Machine-learning estimates, not calculations

We ran surrogate r2SCAN+rVV10 on P2₁2₁2 As₂SO₆(001) deposited on P6₃/mmc BaNiO₃(101̄0) and found that its work of separation W$_{sep}$ is 0.52 J/m2.
We ran surrogate r2SCAN+rVV10 on P4/mmm TiAl(001) on Fm-3m Cu(111) and found that its work of separation W$_{sep}$ is 3.99 J/m2.
We ran surrogate r2SCAN+rVV10 on the Zr$_{2}$Ni(110)/InSe(0001) [P-6m2] interface (remark: this method failed a lab check: work of separation) and found that its work of separation W$_{sep}$ is 2.18 J/m2.
We ran surrogate r2SCAN+rVV10 on the Ag$_{3}$Sn(001)/CaGa$_{2}$As$_{2}$(10-14) interface (remark: this method failed a lab check: work of separation) and found that its work of separation W$_{sep}$ is 0.94 J/m2.
When C2/c GdNbO4(110) on Fm-3m RbBr(100) is calculated with surrogate r2SCAN+rVV10, the work of separation W$_{sep}$ is 0.71 J/m2.
When I41md NbAs(103) on Pm-3m LaPd3(100) is calculated with surrogate r2SCAN+rVV10, the work of separation W$_{sep}$ is 2.65 J/m2.
We ran surrogate r2SCAN+rVV10 on the Ag(110)/TlBiS$_{2}$(10-11) interface (remark: this method failed a lab check: work of separation) and found that its work of separation W$_{sep}$ is 0.9 J/m2.
We ran surrogate r2SCAN+rVV10 on the VH$_{2}$(110)/YAlO$_{3}$(001) interface (remark: this method failed a lab check: work of separation) and found that its work of separation W$_{sep}$ is 1.75 J/m2.
We ran surrogate r2SCAN+rVV10 on the Sb$_{2}$Te(0001)/Ni$_{3}$P(110) interface and found that its work of separation W$_{sep}$ is 1.2 J/m2.
We ran surrogate r2SCAN+rVV10 on P4₂/nmc ZrO₂(001) deposited on P4/mmm K₂PtCl₄(001) and found that its work of separation W$_{sep}$ is 0.23 J/m2.
When P-3m1 Sb2Te(0001) on P4/mmm TiAlN2(001) [rock salt (100)] is calculated with surrogate r2SCAN+rVV10, the work of separation W$_{sep}$ is 1.01 J/m2.
We ran surrogate r2SCAN+rVV10 on the YB$_{2}$(11-20)/AgGaTe$_{2}$(101) interface (remark: this method failed a lab check: work of separation) and found that its work of separation W$_{sep}$ is 1.57 J/m2.